Estimates, from a fitted model

Table. ML-estimated bandgap [eV].
YMgBr0.08Cl0.92O2: 6.30
EuScCu0.3Ag0.7S3: 1.71
Ag2KTeSe6: 1.57
TiCl1.7I0.3: 2.16
S0.8Te0.2: 2.00
Zn2TeSe: 2.23
Pr4N2O3: 1.76
O16Sn7Ti4: 1.64
Ho3TcO8: 1.98
F-43m Zn0.88Mn0.12S: 3.48
La0.6Sb1.4Te3: 0.38
RuO5I: 1.23
Tb1.5Bi0.5O3: 3.03
Tl2Mn2S7: 1.60
Gd0.95Bi0.05FeO3: 2.16
Rb2AgBi0.13Sb0.87Br6: 2.10
Sn0.64Ge0.36Se: 0.93
ZnLiS4As: 2.60
TaMnSeO: 1.02
LuICl8: 3.21
Fe1.7Ge1.3O4: 2.36
Na3Nb2Hg0.9Cd0.1Se11: 1.60
CdAg2Br4: 3.08
Pr5O10Se2Br3: 4.04
CsPb2Br4.5I0.5: 3.36
Gd0.998Dy0.002VO4: 3.80
HgLa2O4: 3.28
FeNiO2: 2.46
SiPNi: 0.65
K1.6Na0.4TaBr6: 1.29
Cu1.69Ag0.31ZnGeTe4: 0.76
PrBiW2O9: 3.28